ML-r2SCAN+rVV10 predicts that triclinic Ba4Ti2Cd9S23 [P-1] has a formation energy of -1.12 eV/atom.
ML-r2SCAN+rVV10 gives triclinic C17H13BrN4O2S [P-1] a formation energy of -0.03 eV/atom.
ML-r2SCAN+U gives tetragonal Al2MoF9 [I-4m2] a formation energy of -3.47 eV/atom.
ML-r2SCAN+rVV10 predicts that monoclinic GaHTe [Cm] has a formation energy of -0.25 eV/atom.
ML-r2SCAN predicts that orthorhombic Fe3Rh4Pt [Pmma] has a formation energy of -0.18 eV/atom.
ML-r2SCAN+rVV10 gives orthorhombic HgZnPb2Sb4 [Pmmm] a formation energy of 0.02 eV/atom.
ML-r2SCAN gives monoclinic Mg2ScNbN4 [P2/m] a formation energy of -1.44 eV/atom.
ML-r2SCAN+U predicts that Ba4Mn2O7 [Cmce] has a formation energy of -2.69 eV/atom.